Properties predicted by machine learning for materials that may not exist (not calculations):

ML-r²SCAN+rVV10 gives R-3m NaHF2(01-12) on Fm-3m KF(110) (remark: this method failed a lab check) an ideal work of separation of 0.42 J/m2.
ML-r²SCAN+rVV10 predicts that P-31m CaSb2O6(10-11) on R-3m YOF(0001) (remark: this method failed a lab check) has an ideal work of separation of 0.74 J/m2.
ML-r²SCAN+rVV10 gives ZnAl2Se4(100) (I-4) on AlInN2(100) (Pmc2_1) [wurtzite (11-20)] (remark: this method failed a lab check) an ideal work of separation of 0.37 J/m2.
ML-r²SCAN+rVV10 gives MoO3(100) (Pnma) on Fe(110) (Im-3m) (remark: this method failed a lab check) an ideal work of separation of 2.13 J/m2.